# Surrogate-model predictions (not simulated directly)

Formula  Symmetry  Theory  Result
GeMg$_3$P$_4$Sr  Cm  ML-DFT-r2SCAN  r2SCAN high-frequency relative permittivity 8
Ba$_3$In$_2$Te$_6$  C2  ML-DFT-r2SCAN  r2SCAN high-frequency relative permittivity 6.7
Ga$_4$Na$_8$NbO$_{20}$Ta$_3$  P2$_1$/m  ML-DFT-r2SCAN  high-frequency dielectric constant ε$_∞$ 3.8
AsBi$_3$O$_{12}$V$_4$  P2$_1$2$_1$2$_1$  ML-DFT-r2SCAN  high-frequency dielectric constant ε$_∞$ 6.4
BaCuO$_3$Y  C2/c  ML-r2SCANh  high-frequency dielectric constant ε$_∞$ 4.0
Cr$_2$Fe$_2$GeO$_{13}$Sn$_2$  P4$_2$/nnm  ML-DFT-HSE06  high-frequency dielectric constant ε$_∞$ 5.6
Br$_6$SrTh  Pmma  ML-DFT-HSE06  high-frequency dielectric constant ε$_∞$ 4.0
CeO$_{16}$Ti$_7$  Cm  ML-DFT-r2SCAN  high-frequency dielectric constant ε$_∞$ 5.9
C$_{18}$H$_{28}$FeN$_{14}$O$_2$S$_2$  P$\bar{1}$  ML-r2SCAN and r2SCAN+rVV10  high-frequency dielectric constant ε$_∞$ 2.9
M'-type dysprosium tantalate  -  ML-DFT-r2SCAN  high-frequency dielectric constant ε$_∞$ 4.3
Ca$_2$NbO$_6$Tl  P2$_1$/c  ML-DFT-HSE06  high-frequency dielectric constant ε$_∞$ 4.5
C2H9N5O7  P-1  ML-DFT-r2SCAN  high-frequency dielectric constant ε$_∞$ 2.6